Task: estimate the ML-r²SCAN result for SnCe5P3 in No. 193.
Answer: bulk elastic modulus 61 GPa

Task: estimate the ML-r²SCAN result for Al2CoY in No. 63.
Answer: bulk elastic modulus 91 GPa

Q: What does ML-r²SCAN+rVV10 give for Ga4Rh in No. 70?
A: The bulk elastic modulus is 101 GPa.

Task: estimate the ML-GGA-PBEsol result for GaNi2Mg3La3 in No. 189.
Answer: bulk elastic modulus 58 GPa